Learned estimates of DFT results for materials that may not exist (not simulated directly).

crystal  space group  case  method  predicted band gap at the surface [eV]
LaAuO3  Pbcm  (110) face  ML-r2SCAN meta-GGA  1.86
Sr6GdAl4Mo3O21  P21/c  (10-1) face  ML-r2SCAN+U  0.75
C12H12Cl3N2Sb  P-1  (001) face  ML-r2SCAN+rVV10  2.97
Ca3GaN3  P21/c  (102) face  ML-r2SCAN meta-GGA  1.25
CeNiSeO6  P-31c  (10-10) face  ML-r2SCAN+U  1.11
Ga5C3N  P63/mmc  (0001) face  ML-r2SCAN meta-GGA  1.16
HgGa4As4S  R3m  (11-20) face  ML-r2SCAN+rVV10  0.71
clinopyroxene CaMgGe2O6  -  (110) face  ML-r2SCAN meta-GGA  3.57